Estimates for ideal, clean interfaces

| Compound | Theory | Remark | Result |
|---|---|---|---|
| Pnma Ca2Si(001) on P63/mmc MoSe2(0001) | ML-estimated r2SCAN+rVV10 | - | separation work 0.8 J/m² |
| Ba$_2$Nb$_5$O$_9$(001) deposited on WC(10$\bar{1}$0) | ML-estimated r2SCAN+rVV10 | - | separation work 3.1 J/m² |
| TbTe(100) deposited on FeAs$_2$(101) | ML-estimated r2SCAN+rVV10 | this method failed a lab check: work of separation | separation work 1.6 J/m² |
| Ag(001) on TiSi(210) (FeB structure) | ML-estimated r2SCAN+rVV10 | this method has passed no lab check, and failed one on pairs that react | ideal work of separation (W$_{sep}$) 2.1 J/m² |
| HfSi$_2$(010) deposited on ZrGe(110) | ML-estimated r2SCAN+rVV10 | - | separation work 2.6 J/m² |
| Cr$_5$B$_3$(112) deposited on VB$_2$(10$\bar{1}$1) | ML-estimated r2SCAN+rVV10 | - | separation work 4.6 J/m² |
| BaGeO$_3$(001) deposited on Cs$_2$O(0001) | ML-estimated r2SCAN+rVV10 | - | separation work 0.3 J/m² |
| P3112 V6C5(0001) on I4/mcm Nb5Si3(110) | ML-estimated r2SCAN+rVV10 | - | separation work 5.3 J/m² |
| Lu(0001) deposited on tetragonal HfO$_2$(001) | ML-estimated r2SCAN+rVV10 | this method failed a lab check: work of separation | separation work 2.3 J/m² |
| RbF(100) deposited on Sc$_2$Te$_3$(001) | ML-estimated r2SCAN+rVV10 | - | separation work 0.6 J/m² |
| I4/mmm In(101) on F-43m BP(110) | ML-estimated r2SCAN+rVV10 | this method failed a lab check: work of separation | separation work 1.3 J/m² |
| Hf$_3$AlN(001) deposited on Dy(10$\bar{1}$1) | ML-estimated r2SCAN+rVV10 | - | separation work 2.7 J/m² |
| Ir$_3$Ge$_7$(110) deposited on hexagonal Co(10$\bar{1}$1) | ML-estimated r2SCAN+rVV10 | - | separation work 3.4 J/m² |
| PdAs$_2$(110) deposited on MoC(10$\bar{1}$0) | ML-estimated r2SCAN+rVV10 | - | separation work 2.4 J/m² |
| Ti$_2$O(10$\bar{1}$0) deposited on MoSe$_2$(0001) | ML-estimated r2SCAN+rVV10 | this method failed a lab check: work of separation | separation work 2 J/m² |
| I4/mmm ZrAl3(001) on Pm-3m PaIr3(100) | ML-estimated r2SCAN+rVV10 | - | separation work 6.6 J/m² |
| LiPd(10$\bar{1}$1) deposited on Ti(10$\bar{1}$1) | ML-estimated r2SCAN+rVV10 | - | separation work 3.3 J/m² |
| Cu$_3$Au(110) deposited on PtIn$_2$(111) | ML-estimated r2SCAN+rVV10 | - | separation work 2.3 J/m² |
| Ti(0001) on top of Ti-terminated orthorhombic perovskite-type CaTiO$_3$(010) | ML-estimated r2SCAN+rVV10 | this method failed a lab check: a work of adhesion's change between two substrates | ideal work of separation (W$_{sep}$) 3.1 J/m² |
| Pd$_3$B(001) deposited on TlCl(110) | ML-estimated r2SCAN+rVV10 | this method failed a lab check: work of separation | separation work 1 J/m² |
| CoB(210) deposited on ErMg(110) | ML-estimated r2SCAN+rVV10 | - | separation work 3.5 J/m² |
| CdBr$_2$(0001) deposited on Al$_4$C$_3$(0001) | ML-estimated r2SCAN+rVV10 | - | separation work 0.3 J/m² |
| HgPo(110) deposited on BaS(100) | ML-estimated r2SCAN+rVV10 | this method failed a lab check: work of separation | separation work 0.5 J/m² |
| Zr$_9$S$_2$(001) deposited on ZrN(100) | ML-estimated r2SCAN+rVV10 | - | separation work 2.9 J/m² |